Estimated by a model fitted to DFT

hexagonal NdGa2(0001) on top of tetragonal TaO2(110) was studied in ML-r²SCAN+rVV10, where its W_sep equals 2.54 J/m².

Within ML-r²SCAN+rVV10, B27-TiB(210) on top of tetragonal BaAl2Te4(100) (remark: this method failed a lab check: work of separation) is found to have a W_sep of 1.09 J/m².

P63/mmc Cr2AlC(0001) on Fm-3m NaCl(100) was studied in ML-r²SCAN+rVV10 (remark: this method failed a lab check: work of separation), where its W_sep equals 0.35 J/m².

Within ML-r²SCAN+rVV10, hexagonal LaCu2(10-11) on top of cubic BaSnO3(110) (remark: this method failed a lab check: work of separation) is found to have a W_sep of 2.45 J/m².

tetragonal Mo2B(211) on top of fcc Ag(100) was studied in ML-r²SCAN+rVV10, where its W_sep equals 2.59 J/m².

β′-TaRu(101) on top of bcc Na(100) was studied in ML-r²SCAN+rVV10, where its W_sep equals 1.41 J/m².

Within ML-r²SCAN+rVV10, cubic YIr2(100) on top of cubic FeRh(110) is found to have a W_sep of 3.94 J/m².

hexagonal Tc(0001) on top of ZrSi2-type HfGe2(010) was studied in ML-r²SCAN+rVV10, where its W_sep equals 3.75 J/m².

P63/mmc Ti3AlC2(0001) on I-42d CuInS2(101) was studied in ML-r²SCAN+rVV10 (remark: this method failed a lab check: work of separation), where its W_sep equals 3.56 J/m².

a film of Ce(111) on Mo-terminated CuAl2-structured Mo2B(001) was studied in ML-r²SCAN+rVV10 (remark: this method has passed no lab check, and failed one on pairs that react), where its W_sep equals 3.69 J/m².

tetragonal ZrS(001) on top of cubic BaO(100) was studied in ML-r²SCAN+rVV10 (remark: this method failed a lab check: work of separation), where its W_sep equals 0.53 J/m².

Within ML-r²SCAN+rVV10, tetragonal TaO2(110) on top of tetragonal FeNi(100) is found to have a W_sep of 1.84 J/m².